Estimates, from a fitted model

Columns: ML-estimated formation enthalpy [eV/atom]; ML-estimated thermal conductivity [W/(m K)]; ML-estimated bulk modulus B [GPa]
H₅BeAl, -0.02 8.1 27.0
CsTaF6, -3.43 1.12 12.6
LaNb₂F₁₃, -3.48 1.28 24.7
LuCo4, -0.21 18.2 139
Ba₅Ge₂N₆, -0.76 1.74 69
AgI5Se, -0.07 0.400 12.6
La7Ni2Br3O11, -3.12 2.36 84
Cd₀.₄₄Ge₀.₅₆Te, -0.28 0.84 37.5
V2NiSb, -0.28 7.2 140
Fe₂.₈₅Au₀.₁₅Br₁.₀₉₈, -0.22 5.7 55
Sc₅C₄, -0.72 9.4 134
BrNO, 0.08 2.28 8.7
Al₄P₂O₉, -3.03 6.1 91
Nd₆Eu₃CdSeS₁₂, -2.27 1.25 66
LiCrO4, -1.76 3.15 32.9
F₁₀KO₃Te₃Y, -2.56 0.75 26.3
MoWAu₄Se₄S₆, -0.24 1.15 24.8
Mg₃ZnTe₃Se, -1.03 2.96 44.7
KAg₉Te₅, -0.23 0.211 43.8
Zn₂PdSe₄, -0.57 1.90 43.6
LiNb₀.₅₁Ta₀.₄₉O₃, -2.87 3.82 128
cerium(IV) germanate (CeGeO₄), -2.84 8.0 171
SrSn₃, -0.49 12.7 40.4
Br4NRe, -0.25 1.37 11.6
Cu₂PdGe, -0.23 31.6 140
Mg₅As₄, -0.68 2.29 50
TeTa₃O₆, -2.62 3.15 100
scandium bromide (ScBr₃), -1.99 1.70 15.5
Pt₀.₅₄S₁.₄₆, -0.34 18.7 55
FeB-type zirconium monogermanide, -0.92 13.5 130
Ba₅Bi₃ (space group P6₃/mcm), -1.05 0.80 28.3
Ba₄Sb₃Se₈Cl, -1.38 0.56 31.6